Calculated results with some random noise added

With approximate r2SCAN, we obtain for interstitially diffusing Li, q = +1 in zircon, ZrSiO4 a hopping barrier for long-range diffusion (along [0 0 1]) of 0.49 eV.